{"compound": "Rb6PdSi4Cl24(11-1) surface", "space_group": "#12", "method": "ML-r²SCAN+rVV10", "surface energy [J/m²]": 0.15}
{"compound": "LiBaB3O6(041) surface", "space_group": "#20", "method": "ML-DFT (r2SCAN)", "surface energy [J/m²]": 0.61}
{"compound": "SrAlCuAg12(001) surface", "space_group": "#4", "method": "ML-DFT (r2SCAN)", "surface energy [J/m²]": 0.89}
{"compound": "Sb3AsO5S", "space_group": "P3m1", "system": "(01-18) surface", "method": "ML-r²SCAN+rVV10", "surface energy [J/m²]": 0.32}
{"compound": "K3Y2ScO6(100) surface", "space_group": "#12", "method": "ML-DFT (r2SCAN)", "surface energy [J/m²]": 0.64}
{"compound": "CsTaO2(11-20) surface", "space_group": "#160", "method": "ML-DFT (r2SCAN)", "surface energy [J/m²]": 0.42}
{"compound": "CuI2IrF8(10-1) surface", "space_group": "#10", "method": "ML-DFT (r2SCAN)", "surface energy [J/m²]": 0.12}
{"compound": "Fe3V(110) surface", "space_group": "#225", "method": "ML-DFT (r2SCAN)", "surface energy [J/m²]": 2.58}